Machine-learning estimates, not calculations

ML-predicted r2SCAN+rVV10 gives Pm-3n Nb3Au(111) on Pmn21 AgCu2PS4(010) (remark: this method failed a lab check: work of separation) an interfacial work of separation of 3.32 J m-2.
ML-predicted r2SCAN+rVV10 gives the Cmc2_1 K2Se3(010)/Fm-3m BaSe(100) interface an interfacial work of separation of 0.38 J m-2.
ML-predicted r2SCAN+rVV10 predicts that the P6_3/mmc Co(10-10)/P6_322 Ni3N(11-21) interface has an interfacial work of separation of 3.86 J m-2.
ML-predicted r2SCAN+rVV10 gives the Cmcm ScSi(001)/P4/mmm FePt(101) interface an interfacial work of separation of 3.05 J m-2.
ML-predicted r2SCAN+rVV10 predicts that the Fm-3m LaBi(100)/Pm-3m TbZn(110) interface has an interfacial work of separation of 1.47 J m-2.
ML-predicted r2SCAN+rVV10 gives Pmn21 WTe2(001) on P-3m1 SrMg2Sb2(10-11) (remark: this method failed a lab check: work of separation) an interfacial work of separation of 0.31 J m-2.
ML-predicted r2SCAN+rVV10 gives the P6_3/mmc C(0001)/Fd-3m Pd13Te3(100) interface an interfacial work of separation of 0.72 J m-2.
ML-predicted r2SCAN+rVV10 predicts that the Pmmn Cu3Sn(021)/R-3m Sb2Te2Se(0001) interface (remark: this method failed a lab check: work of separation) has an interfacial work of separation of 0.53 J m-2.
ML-predicted r2SCAN+rVV10 gives the P4/nmm SmSF(001)/P6_3/mmc Li3As(10-10) interface an interfacial work of separation of 0.56 J m-2.
ML-predicted r2SCAN+rVV10 gives the Pm-3m Pd3Sn(100)/R-3m RbYS2(11-20) interface (remark: this method failed a lab check: work of separation) an interfacial work of separation of 1.37 J m-2.
ML-predicted r2SCAN+rVV10 predicts that the P6_3/mmc Ho(0001)/Fm-3m HoTe(100) interface has an interfacial work of separation of 1.47 J m-2.
ML-predicted r2SCAN+rVV10 predicts that the Mg(0001)/RuO2(101) interface (remark: this method has passed no lab check, and failed one on pairs that react) has an interfacial work of separation of 3.17 J m-2.
ML-predicted r2SCAN+rVV10 predicts that the Pnma CaSnO3(010)/Pnma SrHfO3(010) interface has an interfacial work of separation of 3.22 J m-2.
ML-predicted r2SCAN+rVV10 predicts that the Cmc2_1 MoP2(010)/P-31c Ti6O(10-10) interface has an interfacial work of separation of 5.01 J m-2.
ML-predicted r2SCAN+rVV10 gives the P2_1/c Co2Al9(101)/Fd-3m LaMg2(111) interface an interfacial work of separation of 2.74 J m-2.
ML-predicted r2SCAN+rVV10 predicts that the Pm-3m Ni3Si(110)/P6_3/m Nb3Se4(10-10) interface has an interfacial work of separation of 2.31 J m-2.
ML-predicted r2SCAN+rVV10 gives I4/mmm ZrAl3(001) on Pm-3m YMg(100) an interfacial work of separation of 2.69 J m-2.
ML-predicted r2SCAN+rVV10 gives the Fm-3m HfN(100)/P4_2/mnm MgSb2O6(100) interface (remark: this method failed a lab check: work of separation) an interfacial work of separation of 3.53 J m-2.
ML-predicted r2SCAN+rVV10 predicts that the Ir(001)/LaInO3(001) interface (remark: this method failed a lab check: a work of adhesion's change between two substrates) has an interfacial work of separation of 2.21 J m-2.
ML-predicted r2SCAN+rVV10 predicts that the P-6m2 NbN(10-10)/I-42d CuGaTe2(110) interface (remark: this method failed a lab check: work of separation) has an interfacial work of separation of 0.47 J m-2.
ML-predicted r2SCAN+rVV10 gives Cmc21 ZrGeTe4(010) on P-4m2 AlGaAs2(112) [zincblende (110)] an interfacial work of separation of 0.35 J m-2.
ML-predicted r2SCAN+rVV10 gives the I4/mmm TiH2(112)/R-3m Y2C(0001) interface an interfacial work of separation of 2.08 J m-2.
ML-predicted r2SCAN+rVV10 gives the P-6m2 WC(10-10)/I-42m Cu2CdSnS4(001) interface (remark: this method failed a lab check: work of separation) an interfacial work of separation of 1.14 J m-2.
ML-predicted r2SCAN+rVV10 gives the Im-3m Na(111)/P-3c1 Mg4Nb2O9(0001) interface (remark: this method failed a lab check: work of separation) an interfacial work of separation of 0.9 J m-2.
ML-predicted r2SCAN+rVV10 gives the Pm-3m ScPt(110)/P-3m1 Ta2C(0001) interface an interfacial work of separation of 3.8 J m-2.
ML-predicted r2SCAN+rVV10 gives the Sr(001)/SrO(001) interface (remark: this method failed a lab check: a work of adhesion's change between two substrates) an interfacial work of separation of 0.56 J m-2.
ML-predicted r2SCAN+rVV10 gives the Fd-3m Si(110)/Fd-3m ZnAl2O4(110) interface an interfacial work of separation of 1.64 J m-2.
ML-predicted r2SCAN+rVV10 predicts that the P4/mmm PdHg(101)/P6_3/mmc BaAgSb(10-10) interface (remark: this method failed a lab check: work of separation) has an interfacial work of separation of 1.08 J m-2.
ML-predicted r2SCAN+rVV10 predicts that the Pm-3m ScAl3(110)/P6_3/mmc Nb2GaC(0001) interface has an interfacial work of separation of 3.62 J m-2.
ML-predicted r2SCAN+rVV10 gives Fm-3m TiC(100) on Pm-3m VRh3(100) an interfacial work of separation of 3.99 J m-2.
ML-predicted r2SCAN+rVV10 gives the P3_121 BaZnO2(01-12)/Pnma SrZrO3(010) interface an interfacial work of separation of 1.85 J m-2.
ML-predicted r2SCAN+rVV10 gives I41/a SrZnF4(001) on Fm-3m CaS(100) an interfacial work of separation of 1.08 J m-2.